Surrogate-model predictions

{"formula": "film of hexagonal CuScO2(11-20) on tetragonal Cu2ZnSnSe4(100)", "xc": "ML-r2SCAN+rVV10", "work of separation [J/m²]": 0.65}
{"formula": "film of hexagonal HfB2(0001) on rhombohedral LaAlO3(10-11)", "xc": "ML-r2SCAN+rVV10", "remark": "this method failed a lab check: work of separation", "work of separation [J/m²]": 1.95}
{"formula": "film of orthorhombic CrB(111) on cubic C(111)", "xc": "ML-r2SCAN+rVV10", "remark": "this method failed a lab check: work of separation", "work of separation [J/m²]": 4.82}
{"formula": "film of tetragonal Ti2N(110) on orthorhombic GeS(100)", "xc": "ML-r2SCAN+rVV10", "remark": "this method failed a lab check: work of separation", "work of separation [J/m²]": 3.3}
{"formula": "film of cubic RuTe2(100) on cubic CdSe(110)", "xc": "ML-r2SCAN+rVV10", "work of separation [J/m²]": 0.59}
{"formula": "Fd-3m LaRh2(111) on R-3c LaAlO3(0001)", "xc": "ML-r2SCAN+rVV10", "remark": "this method failed a lab check: work of separation", "work of separation [J/m²]": 1.77}
{"formula": "film of hexagonal AlB2(0001) on cubic ErMg(100)", "xc": "ML-r2SCAN+rVV10", "work of separation [J/m²]": 3.9}
{"formula": "Pbcn Mo2C(111) on Pbcn W2C(010)", "xc": "ML-r2SCAN+rVV10", "work of separation [J/m²]": 5.25}
{"formula": "P42/mnm TaO2(100) on Fm-3m ScAs(100)", "xc": "ML-r2SCAN+rVV10", "work of separation [J/m²]": 1.27}
{"formula": "film of tetragonal CuInSe2(101) on tetragonal ZrSiO4(100)", "xc": "ML-r2SCAN+rVV10", "work of separation [J/m²]": 0.39}
{"formula": "P6/mmm HfB2(10-11) on P42/nmc ZrO2(100)", "xc": "ML-r2SCAN+rVV10", "remark": "this method failed a lab check: work of separation", "work of separation [J/m²]": 1.98}
{"formula": "Fe(110) on BN(0001) (layered boron nitride structure)", "xc": "ML-r2SCAN+rVV10", "remark": "this method failed its lab check", "work of separation [J/m²]": 0.8}
{"formula": "film of hexagonal CdS(10-10) on orthorhombic Cs2Se3(110)", "xc": "ML-r2SCAN+rVV10", "work of separation [J/m²]": 0.47}
{"formula": "film of orthorhombic Sr2GeSe4(010) on orthorhombic Sr2SnS4(010)", "xc": "ML-r2SCAN+rVV10", "work of separation [J/m²]": 1.11}
{"formula": "film of orthorhombic ScGe(111) on tetragonal CaO2(001)", "xc": "ML-r2SCAN+rVV10", "remark": "this method failed a lab check: work of separation", "work of separation [J/m²]": 5.62}
{"formula": "P-3m1 TiTe2(0001) on I4/mcm Hf2Si(001)", "xc": "ML-r2SCAN+rVV10", "work of separation [J/m²]": 2.14}
{"formula": "Pt(001) on Ta-ended Ta2N(10−11) (ε-Fe2N structure)", "xc": "ML-r2SCAN+rVV10", "remark": "this method has passed no lab check, and failed one on pairs that react", "work of separation [J/m²]": 6.14}
{"formula": "I4mm BaSrTi2O6(110) [perovskite (100)] on I41/a SrWO4(001)", "xc": "ML-r2SCAN+rVV10", "work of separation [J/m²]": 1.21}
{"formula": "film of orthorhombic NiSi(001) on rhombohedral ZnPdF6(01-12)", "xc": "ML-r2SCAN+rVV10", "remark": "this method failed a lab check: work of separation", "work of separation [J/m²]": 3.66}
{"formula": "film of cubic ScPt3(110) on tetragonal CuInS2(110)", "xc": "ML-r2SCAN+rVV10", "remark": "this method failed a lab check: work of separation", "work of separation [J/m²]": 2.31}
{"formula": "film of cubic Ni3Ge(111) on rhombohedral MgTiO3(0001)", "xc": "ML-r2SCAN+rVV10", "remark": "this method failed a lab check: work of separation", "work of separation [J/m²]": 0.81}
{"formula": "film of tetragonal ZrS(001) on cubic LuMg(110)", "xc": "ML-r2SCAN+rVV10", "work of separation [J/m²]": 1.58}
{"formula": "film of tetragonal TiAl(101) on tetragonal MoB(001)", "xc": "ML-r2SCAN+rVV10", "work of separation [J/m²]": 4.34}
{"formula": "film of cubic ScAuSn(110) on cubic SnTe(100)", "xc": "ML-r2SCAN+rVV10", "work of separation [J/m²]": 1.44}